Estimates for ideal, clean interfaces

formula & theory & remark & result \\
\hline
Fm-3m PbTe(110) on Fm-3m K2Se(111) & surrogate r2SCAN+rVV10 & - & ideal work of separation (W_sep) 0.36 J/m² \\
film of InF₃(101̄4) on Ca₂Si(011) & surrogate r2SCAN+rVV10 & - & ideal work of separation (W_sep) 3.2 J/m² \\
film of CaPtF₆(011̄2) on HgCdTe₂(100) [zincblende (110)] & surrogate r2SCAN+rVV10 & - & ideal work of separation (W_sep) 0.38 J/m² \\
Fd-3m C(111) on P-31m SrSb2O6(11-20) & surrogate r2SCAN+rVV10 & - & ideal work of separation (W_sep) 0.73 J/m² \\
film of Cr₃Si(110) on cubic ZnS(110) & surrogate r2SCAN+rVV10 & this method failed a lab check: work of separation & ideal work of separation (W_sep) 2.56 J/m² \\
film of Mo₂C(010) on YbSi₂(112̄1) & surrogate r2SCAN+rVV10 & - & ideal work of separation (W_sep) 3.48 J/m² \\
Re(0001)/TiSi₂(001) (C49 type) & surrogate r2SCAN+rVV10 & this method has passed no lab check, and failed one on pairs that react & separation work 4.01 J/m² \\
Fm-3m HoS(100) on Fm-3m HfN(100) & surrogate r2SCAN+rVV10 & - & ideal work of separation (W_sep) 1.42 J/m² \\
P42/mnm TiO2(101) on P42/mnm CoF2(100) & surrogate r2SCAN+rVV10 & - & ideal work of separation (W_sep) 1.67 J/m² \\
Pmmn TaNi3(001) on I4/mmm MoSi2(101) & surrogate r2SCAN+rVV10 & - & ideal work of separation (W_sep) 4.47 J/m² \\
Os(0001)/Si-terminated X1 oxyorthosilicate-structured La₂SiO₅(010) & surrogate r2SCAN+rVV10 & this method failed a lab check: a work of adhesion's change between two substrates & separation work 1.14 J/m² \\
film of HfSi(001) on hexagonal Co(101̄1) & surrogate r2SCAN+rVV10 & - & ideal work of separation (W_sep) 3.45 J/m² \\
Mg(0001) on TiSi2(111) (C54 structure) & surrogate r2SCAN+rVV10 & this method has passed no lab check, and failed one on pairs that react & separation work 1.45 J/m² \\
Fm-3m Co2MnSn(100) on P63/mmc V2AlC(0001) & surrogate r2SCAN+rVV10 & - & ideal work of separation (W_sep) 5.18 J/m² \\
film of Zr₅Si₃(101̄0) on Fe₃Al(100) & surrogate r2SCAN+rVV10 & - & ideal work of separation (W_sep) 3.91 J/m² \\
film of Pt₂Si(112) on CoAl(110) & surrogate r2SCAN+rVV10 & - & ideal work of separation (W_sep) 4.25 J/m² \\
film of Lu(101̄1) on fcc Co(100) & surrogate r2SCAN+rVV10 & - & ideal work of separation (W_sep) 3.77 J/m² \\
film of SmRh(100) on MnIr(112) & surrogate r2SCAN+rVV10 & - & ideal work of separation (W_sep) 4.21 J/m² \\
film of NdCd(100) on ZrPtGe(100) & surrogate r2SCAN+rVV10 & - & ideal work of separation (W_sep) 3.7 J/m² \\
film of FeNi₃(100) on MgMoO₄(110) & surrogate r2SCAN+rVV10 & this method failed a lab check: work of separation & ideal work of separation (W_sep) 1.08 J/m² \\
film of MnAl(201) on CaI₂(0001) & surrogate r2SCAN+rVV10 & this method failed a lab check: work of separation & ideal work of separation (W_sep) 0.32 J/m² \\
Pm-3m RuAl(100) on Pnma BaCu2Se2(100) & surrogate r2SCAN+rVV10 & this method failed a lab check: work of separation & ideal work of separation (W_sep) 3.13 J/m² \\
film of InS(010) on cubic GeTe(110) & surrogate r2SCAN+rVV10 & - & ideal work of separation (W_sep) 0.3 J/m² \\
film of tetragonal MoO₂(101) on HfIr₃(111) & surrogate r2SCAN+rVV10 & - & ideal work of separation (W_sep) 3.33 J/m² \\